Output of a DFT surrogate for materials that may not exist (not first-principles results)

According to ML-DFT-r2SCAN, Pr2HfO4(CN2) in P-1, no. 2 (remark: without LO-TO splitting) has a top zone-centre optical mode of 2174 cm^-1.
According to ML-r²SCANh, MgLa2SnO6 in R-3, no. 148 (remark: without LO-TO splitting) has a top zone-centre optical mode of 686 cm^-1.